# A fitted model's guesses

Crystal & Symmetry & System & Theory & Remark & Result \\
\hline
La4GaSbO & P4/mmm & (001) surface & ML-r²SCAN & - & vacuum work function 2.49 eV \\
YIr$_2$(111) contact on CaO$_2$(001) & - & - & ML-r²SCAN+rVV10 with HSE06 band edges & this method failed a lab check & n-SBH 2.35 eV \\
C$_8$H$_8$BrNO$_2$ & P2$_1$ & - & ML-r²SCAN+rVV10 & - & bulk modulus 13.3 GPa \\
Au$_2$Pd$_9$Fe & P4/mmm & Fe/Au site exchange, charge: 0 & ML-r²SCAN & - & site-exchange energy for two neighboring atoms 0.15 eV \\
Ni$_3$Pd$_2$ & P$\bar{3}$m1 & - & ML-r²SCAN & - & bulk modulus 188 GPa \\
ordered Sr$_2$Hf$_{0.5}$Ti$_{0.5}$O$_4$ & Cmmm & - & ML-r²SCAN & - & estimated band gap E$_g$ 3.05 eV \\
Sr5N2S2 & C2/m & - & ML-r²SCAN+rVV10 & - & E$_{form}$ -1.45 eV per atom \\
MgCa$_3$Sr$_6$ & P$\bar{3}$ & - & ML-r²SCAN & - & E$_{form}$ 0.02 eV per atom \\